formula, symmetry, functional, elastic constant (C33) [GPa]
La4CuSi3, Pmm2, ML-r²SCAN, 101
Ni2CoTi3(NO4)6, "P1, triclinic", ML-r2SCAN+U, 106
magnesium gallium sodium hydride (MgGaNaH6), "P312, trigonal", ML-r²SCAN, 49
Au2HgI4, P-42m, ML-r2SCAN+rVV10, 25
Y3Co2Pt, P4/mmm, ML-r²SCAN, 161
strontium gadolinium silver telluride (SrGdAgTe3), "Cmcm, orthorhombic", ML-r2SCAN+rVV10, 79
lithium niobium oxide (Li3NbO4), "C2/m, monoclinic", ML-r²SCAN, 200
InMg5S6, C2/m, ML-r²SCAN, 138
potassium thallium selenide (KTlSe3), "P21/c, monoclinic", ML-r2SCAN+rVV10 and r2SCAN, 30
Li3Ca5 intermetallic, "Cmmm, orthorhombic", ML-r²SCAN, 21
Ta3Cr3Ge2, P-6, ML-r²SCAN, 319
scandium fluoride (ScF3), "P-3c1, trigonal", ML-r²SCAN, 114
OYAg2N4, P4mm, ML-r2SCAN+rVV10, 193
Fe3Ge2Ir2Ru, P4/mmm, ML-r²SCAN, 319
Fr3MnS5, I4/mcm, ML-r2SCAN+rVV10, 41
C6H6BrN5, "P21, monoclinic", ML-r2SCAN+rVV10, 26
lanthanum yttrium telluride (LaYTe2), "R3m, rhombohedral", ML-r2SCAN+rVV10, 99
scandium chromium nitride (ScCrN2), "R-3m, rhombohedral", ML-r²SCAN, 484
Sc8TaSi2Ir2Ru4, "R3, rhombohedral", ML-r²SCAN, 235
V14AuGa intermetallic, "P4/mmm, tetragonal", ML-r²SCAN, 253
copper aluminum tin sulfide (CuAlSnS4), "Imma, orthorhombic", ML-r²SCAN, 123
Sc5Ta3B4C6, "P3m1, trigonal", ML-r²SCAN, 425
strontium gallium bismuth oxide (Sr2GaBiO6), "P21/c, monoclinic", ML-r²SCAN, 243
Sc2RuCuGa4 intermetallic, "Amm2, orthorhombic", ML-r²SCAN, 198
Y5Mg10Zn9Ga6, P4/mbm, ML-r²SCAN, 107
V5B2Se, "I4/mcm, tetragonal", ML-r²SCAN, 413
ScGe4P, C2/m, ML-r²SCAN, 144
gold aluminum oxide (Au7AlO12), "P-1, triclinic", ML-r²SCAN, 142
La3Mg3Ga8, Immm, ML-r²SCAN, 121
Ba3Zn4Ca4, Immm, ML-r²SCAN, 36
Si2Se3S, Pm, ML-r2SCAN+rVV10, 44
Nb3IrSe2S6, "Imm2, orthorhombic", ML-r2SCAN+rVV10, 57